Approximate values from a learned model for possibly hypothetical materials (not simulated directly)

formula  symmetry  theory  ⟨ωph⟩ [cm^-1]
CaSb2I12  P-1  ML-r2SCAN+rVV10  81